Machine-learning estimates:

* GaSb(110) (F$\bar{4}$3m) on top of HfSi(001) (Pnma): ML-r²SCAN+rVV10 (remark: this method failed a lab check) work of separation (WoS) 1.41 J m-2
* P-3m1 Ge2As2Te5(0001) on P42/mnm SnO2(100), fit 2: ML-r²SCAN+rVV10 with HSE06 band edges valence band offset of the film with respect to the substrate 3.38 eV